Ac3 La1 O9 (space group P-1, no. 2) by ML-HSE06 => heat of formation -2.7 eV per atom
C22H36N2O8S2 (space group P-1, no. 2) by ML-r2SCAN+rVV10 => hole effective mass mp* 12 m_e